Estimated by a model fitted to DFT

We ran surrogate r2SCAN+rVV10 on tetragonal pentamolybdenum trisilicide (100) on a trigonal Ti6O(10-10) substrate and found that its work of separation is 5.15 J/m².
We ran surrogate r2SCAN+rVV10 on Pm-3m TbZn(100) on I4/mmm In(101) and found that its work of separation is 2.1 J/m².
When hexagonal Pt2B(0001) on a hexagonal sodium antimonide (10-10) substrate is calculated with surrogate r2SCAN+rVV10 (remark: this method failed a lab check: work of separation), the work of separation is 1.52 J/m².
We ran surrogate r2SCAN+rVV10 on orthorhombic ruthenium diboride (110) on an orthorhombic scandium monosilicide (010) substrate and found that its work of separation is 2.74 J/m².